## NaCl-type KI(100) grown on tetragonal SnO2(110)
ML-r2SCAN+rVV10 with HSE06 band edges results
valence offset (film less substrate): 1.39 eV

## cubic antiperovskite Sr3BiN(100) grown on rhombohedral CdCN2(01-12)
ML-r2SCAN+rVV10 with HSE06 band edges results
valence offset (film less substrate): 2.01 eV

## orthorhombic SiSe2(010) grown on monoclinic AlNbO4(110)
ML-r2SCAN+rVV10 with HSE06 band edges results
valence offset (film less substrate): 1.57 eV

## I-42d CuGaTe2(110) on P4/mmm K2PtCl4(111)
ML-r2SCAN+rVV10 with HSE06 band edges results
valence offset (film less substrate): 2.03 eV

## rhombohedral RbLaS2(0001) grown on NaCl-type LiI(111)
ML-r2SCAN+rVV10 with HSE06 band edges results
valence offset (film less substrate): 1.48 eV

## SiO2(110) (I-42d) grown on tetragonal AlGaAs2(100) [zincblende (110)]
ML-r2SCAN+rVV10 with HSE06 band edges results
valence offset (film less substrate): -4.26 eV

## half-Heusler TmNiSb(110) grown on cubic BeSe(110)
ML-r2SCAN+rVV10 with HSE06 band edges results
remark: 4f levels left out
valence offset (film less substrate): 1.81 eV

## sulvanite-type Cu3VSe4(110) grown on orthorhombic Si2N2O(110)
ML-r2SCAN+rVV10 with HSE06 band edges results
valence offset (film less substrate): 1.67 eV

## Fd-3m MgAl2O4(100) on R-3m RbLaO2(10-14)
ML-r2SCAN+rVV10 with HSE06 band edges results
valence offset (film less substrate): -1.91 eV

## cubic RbF(100) grown on orthorhombic perovskite BaTiO3(010)
ML-r2SCAN+rVV10 with HSE06 band edges results
valence offset (film less substrate): -2.53 eV

## cubic NaBr(100) grown on cubic BP(110)
ML-r2SCAN+rVV10 with HSE06 band edges results
valence offset (film less substrate): -1.40 eV

## cubic KMnF3(110) grown on cubic GaAs(100), lattice match 4
ML-r2SCAN+rVV10 with HSE06 band edges results
valence offset (film less substrate): -2.40 eV

## trigonal CaZn2P2(0001) grown on orthorhombic Sr2SnS4(100), lattice match 2
ML-r2SCAN+rVV10 with HSE06 band edges results
valence offset (film less substrate): 2.09 eV

## monoclinic HfS3(001) grown on monoclinic ScTaO4(11-1)
ML-r2SCAN+rVV10 with HSE06 band edges results
valence offset (film less substrate): 1.30 eV

## trigonal HfSe2(0001) grown on tetragonal Ca4As2O(001)
ML-r2SCAN+rVV10 with HSE06 band edges results
valence offset (film less substrate): -0.58 eV

## hexagonal GaS(0001) grown on zinc-blende ScP(110)
ML-r2SCAN+rVV10 with HSE06 band edges results
valence offset (film less substrate): -0.70 eV

## α-CaF2(110) grown on orthorhombic Na2PtO2(010)
ML-r2SCAN+rVV10 with HSE06 band edges results
valence offset (film less substrate): -5.10 eV

## tetragonal FeGa3(111) grown on rhombohedral MoS2(0001)
ML-r2SCAN+rVV10 with HSE06 band edges results
valence offset (film less substrate): 0.32 eV

## Pnma GdScO3(001) on Pbcn CaB2O4(101)
ML-r2SCAN+rVV10 with HSE06 band edges results
remark: 4f levels left out
valence offset (film less substrate): 1.35 eV

## R-3m Ba3Nb2O8(0001) on Pnnm FeP2(010)
ML-r2SCAN+rVV10 with HSE06 band edges results
valence offset (film less substrate): 0.07 eV

## Pm-3m CsHgF3(100) on R-3 CaSnF6(11-20)
ML-r2SCAN+rVV10 with HSE06 band edges results
valence offset (film less substrate): 3.92 eV

## cubic Xe(111) grown on monoclinic Te2O5(001)
ML-r2SCAN+rVV10 with HSE06 band edges results
valence offset (film less substrate): 0.37 eV

## I-42d CdGeAs2(110) on Imma Zn2SnO4(011) [spinel (111)]
ML-r2SCAN+rVV10 with HSE06 band edges results
valence offset (film less substrate): 2.19 eV

## rhombohedral LaAlO3(10-11) grown on orthorhombic perovskite BaTiO3(100)
ML-r2SCAN+rVV10 with HSE06 band edges results
valence offset (film less substrate): -0.49 eV